Output of a DFT surrogate for known or invented materials (not simulated directly).

Q: What does ML-DFT (r2SCAN) give for the (100) surface of Mn(IO3)2 (space group P21) (from the bulk band edges)?
A: The ionization energy is 6.32 eV.

Task: estimate the ML-r2SCAN+rVV10 result for the (11-20) surface of HgCd2PoO2 (space group P3m1).
Answer: specific surface energy 0.41 J m⁻²

Q: What does ML-r2SCAN+rVV10 give for AgV2Se4 (space group P-42m)?
A: The plasma frequency is 1.06 eV.

Q: What does ML-DFT (r2SCAN) give for Ga$_8$Cu$_3$Ca$_3$(121) surface (space group No. 71)?
A: The E$_{vac}$ − E$_F$ is 3.74 eV.

Q: What does ML-DFT (r2SCAN) give for Rh$_2$HfSc(001) surface (space group No. 139)?
A: The E$_{vac}$ − E$_F$ is 3.48 eV.

Task: estimate the ML-r2SCAN with HSE06 band edges result for VPd$_3$/GaAs (110) (remark: this method failed a lab check).
Answer: n-type Schottky barrier height 0.66 eV

Q: What does ML-DFT (r2SCAN) give for NiKO$_2$(0001) surface (space group No. 152)?
A: The ionization energy is 3.59 eV.

Q: What does ML-DFT (r2SCAN) give for SrZn$_2$As$_2$O$_8$ (space group No. 148) (at 300 kelvin)?
A: The κ$_L$ (isotopically pure) is 1.39 W/(m K).

Q: What does ML-r2SCAN+rVV10 give for Ba6RuSn2 (space group Fm-3m)?
A: The rigidity modulus is 12.8 GPa.

Task: estimate the ML-hybrid DFT (HSE06) result for Mo$_6$Zn$_3$Rb$_2$O$_{16}$ (space group No. 164).
Answer: predicted band gap 2.67 eV

Task: estimate the ML-r2SCAN with HSE06's shift result for glassy Na$_{0.27}$Si$_{0.23}$P$_{0.5}$ (remark: a learned potential made the glass; this method failed a lab check).
Answer: predicted Tauc gap 2.16 eV

Task: estimate the ML-DFT (r2SCAN) result for Fe$_2$Np$_2$Ca$_3$H$_{20}$ (space group No. 119).
Answer: E$_f$ -0.45 eV per atom

Task: estimate the ML-RPBE result for Pt$_4$Ag$_4$Ba$_3$(001) surface (space group No. 71).
Answer: DFT-RPBE adsorption energy E$_{ads}$ of O 0.29 eV

Task: estimate the ML-DFT (r2SCAN) result for Ga$_5$BeRh$_6$ (space group No. 123).
Answer: rigidity modulus 96 GPa

Q: What does ML-r2SCAN+rVV10 give for Al (111) on Ta$_2$Si (101) (remark: this method failed a lab check)?
A: The ideal work of separation (W$_{sep}$) is 3.32 J m⁻².

Q: What does ML-DFT (r2SCAN) give for Na3RhH4 (space group Cmcm)?
A: The E$_f$ is -0.30 eV per atom.

Q: What does ML-r2SCAN+rVV10 give for GeI2Br2 (space group F-43m)?
A: The electron effective mass m* is 0.49 mₑ.

Q: What does ML-hybrid DFT (HSE06) give for Bi$_2$Ca$_2$S$_2$Se$_3$ (space group No. 139)?
A: The ion-clamped dielectric constant is 11.2.

Q: What does ML-DFT (r2SCAN) give for BaSr6Sb3PdAu26 (space group P-1)?
A: The predicted band gap is 0.00 eV.

Q: What does ML-r2SCAN+rVV10 give for the (0001) surface of Nb5Pd2C3 (space group R-3m)?
A: The specific surface energy is 2.12 J m⁻².

Q: What does ML-r2SCAN+rVV10 with HSE06 band edges give for C$_\text{P}$ in Si$_2$BP (space group No. 33) (under the most favorable growth conditions for the defect) (remark: further charges may be stable)?
A: The defect formation energy E^f for a mid-gap Fermi level is 1.60 eV.

Task: estimate the ML-DFT (r2SCAN) result for FeIn$_2$Ge$_3$ (space group No. 97).
Answer: plasma frequency 2.49 eV

Task: estimate the ML-DFT (r2SCAN) result for ordered Cs$_{0.5}$Rb$_{0.5}$GaH$_4$ (space group No. 2).
Answer: hole effective mass m$_p$* 3.03 mₑ

Task: estimate the ML-r2SCAN+rVV10 result for Sc$_4$P$_3$S(110) surface (space group No. 221).
Answer: E$_{vac}$ − E$_F$ 3.63 eV

Task: estimate the ML model of a learned potential result for amorphous S46Se54.
Answer: ρ 3.17 g/cm^3

Task: estimate the ML-DFT (r2SCAN) result for CaMgN$_2$(100) surface (space group No. 227).
Answer: specific surface energy 0.65 J m⁻²

Task: estimate the ML-DFT (r2SCAN) result for InNi$_5$Ca (space group No. 166).
Answer: direction-averaged coefficient of linear thermal expansion (CLTE) at 300 K 13.1 ×10⁻⁶ K⁻¹

Task: estimate the ML-HSE06 + spin-orbit coupling result for the Ga$_{0.4375}$Al$_{0.5625}$As/Ge$_{0.28125}$Si$_{0.71875}$ heterojunction, pseudomorphic on InP(001) (remark: this method failed a lab check).
Answer: CBO (second layer − the first layer) -0.71 eV

Task: estimate the ML-DFT (r2SCAN) result for MnCoNaGeO$_6$(0001) surface (space group No. 149) (from the bulk band edges).
Answer: ionization energy 4.62 eV

Task: estimate the ML-r2SCAN with HSE06's shift result for amorphous Te68Nb21Bi11 oxide (remark: a learned potential made the glass; this method failed a lab check).
Answer: predicted Tauc gap 3.58 eV

Q: What does ML-r2SCAN with hybrid band edges give for the monolayer MoS$_2$/a-Ti$_2$Ta$_2$O$_9$ interface (remark: a learned potential made the glass; this method failed a lab check)?
A: The conduction band offset (CBO, the insulator minus the semiconductor) is 0.78 eV.

Q: What does ML-RPBE give for the (001) surface of FePdPt2 (space group Pmmn)?
A: The DFT-RPBE adsorption energy E$_{ads}$ of N is 0.84 eV.